Estimates, from a fitted model

Columns: ML-estimated thermal conductivity κ [W/(m K)]; ML-estimated volume per atom [Å^3]; ML-estimated highest zone-center phonon frequency [cm⁻¹]
TbCd$_2$Si$_2$As$_5$: 1.82, 23.4, 420
Cd$_{0.63}$Zn$_{0.37}$O: 6.8, 12.71, 499
ZnAl$_5$S$_8$ (I$\bar{4}$m2): 2.89, 18.17, 493
BeAl$_{1.98}$Cr$_{0.02}$O$_4$: 28.6, 8.17, 898
LaAgSe$_2$: 0.92, 25.7, 174
KSm$_4$AlMo$_4$O$_{16}$: 2.68, 12.94, 805
NiBr$_2$F$_8$ (P2$_1$/c): 1.30, 15.39, 648
Nd1.2Pr0.8Si2O7 (P41): 1.15, 12.77, 1011
CaTe$_2$S$_2$O$_6$F$_6$: 1.11, 15.52, 1039
barium zirconium selenide (BaZrSe$_3$): 0.79, 27.6, 258
silver hexafluoroarsenate (AgAsF$_6$): 1.07, 14.02, 700
NdSbPd: 1.62, 23.5, 170
Fe$_2$SeO$_2$: 4.20, 13.45, 592
Rb$_3$NbS$_{3.14}$Se$_{0.86}$: 0.76, 32.9, 449
Lu0.75Dy0.25F3: 2.71, 12.67, 545
BeGa$_{1.99}$Cr$_{0.01}$O$_4$: 12.3, 9.32, 874
titanium orthosilicate (TiSiO$_4$): 6.1, 10.76, 1041
Sc2NiO4: 6.5, 11.28, 691
Zn2HgS3: 1.54, 21.3, 350
Y$_2$Sn$_2$S$_5$ (Pna2$_1$): 1.05, 23.9, 315
K$_2$Mg$_4$ZnSb$_4$: 2.14, 29.6, 271
K2LaOsBr9: 0.489, 33.2, 238
NaLi$_2$Sb: 3.17, 20.7, 317
Yb$_2$Si$_6$Gd$_2$Y$_2$O$_{21}$: 3.93, 12.81, 1055